Estimates, from a fitted model

Columns: ML-estimated thermal conductivity [W/(m K)]; ML-estimated Debye temperature [K]; ML-estimated heat of formation [eV/atom]
CdC = 18.8 287 0.56
Cd3HgSe4 = 1.62 170 -0.60
Al0.88Ga0.12As = 21.0 379 -0.57
Pr1.8Gd1.2Co0.1Ga1.6S7 = 0.99 291 -1.84
CsHf2Fe4Sb4 = 3.58 225 -0.36
Cs2LiBiCl6 (Fm-3m) = 0.396 171 -1.77
LaOTaSe2 = 1.98 237 -2.14
ZnSiAg2Mo2Se8 = 0.88 208 -0.52
Sc0.55Yb1.45Si2O7 = 3.88 527 -3.51
BiAgNb3Rb2Br21 = 0.352 128 -1.06
NiScAs = 5.4 431 -1.06
AgAlSi3O8 = 2.07 471 -2.87
In1.65Cu2.26Se0.74 = 25.0 217 -0.15
Mn5La3O12 = 3.12 452 -2.77
BeSb3 = 6.7 242 -0.04
LaRb2Br5 = 0.60 146 -2.20
AgTaSc6S12 = 2.12 320 -1.82
K3Al3Ge7Te20 = 0.60 157 -0.42
MnOCl = 3.32 281 -1.70
ZrK2TeO6 = 6.4 595 -2.36
Rb4Ba2Zn11Sb10 = 0.94 183 -0.45
Au3Sc = 52 217 -0.63
AgAl0.9In0.1Se2 = 0.60 206 -0.69
Hg6As4SmCl6 = 0.54 158 -0.80
K2GaF5 = 2.32 286 -3.07
LaAsS2O = 1.55 258 -1.85
cubic Ru4HoSb12 (Im-3) = 2.31 263 -0.34
KNa2BeI3Cl2 = 0.55 149 -1.58
Zr0.45Ti0.55CoSb = 12.3 399 -0.71
MgSe5Zn4 = 4.39 266 -0.99
Cu2Ta2O7 = 3.17 404 -2.26
NdAg3Ta4O12 = 1.36 379 -2.57